Estimates, from a fitted model

For each compound: ML-estimated resistivity [μΩ cm]; ML-estimated heat of formation [eV/atom]; ML-estimated highest zone-centre phonon frequency [wavenumbers]; ML-estimated Debye temperature Θ_D [K]
calcium copper antimonide CaCu2Sb2, 33.3 -0.47 200 230
ruthenium selenide Ru2Se, 163 -0.15 290 290
Zn5Bi3 [P63/mcm], 372 -0.01 180 150
titanium hafnium gallium carbide TiHfGaC, 31.2 -0.84 610 470
thulium iron phosphide Tm2Fe3P5 [P4/mnc], 207 -0.98 420 450
MnRh2 [I4/mmm], 20.9 -0.23 240 390
intermetallic Al3PtPb2, 43.1 -0.40 330 230
intermetallic Gd3Pd, 178 -0.49 130 160
copper vanadium telluride CuV2Te4, 444 -0.40 260 190
praseodymium yttrium indium oxide Pr1.8Y1.2InO0.87, 48.7 -1.47 330 260
Co(SiBi)2, 104 -0.02 470 250
V2GeS [P63/mmc], 82 -0.66 430 420
CePtIn1.92Zn2.08, 37.3 -0.61 210 240
thulium phosphide, 55 -1.74 240 350
Yb3Xe2, 67 -0.70 130 120
terbium copper sulfide TbCuS, 49.0 -1.34 300 300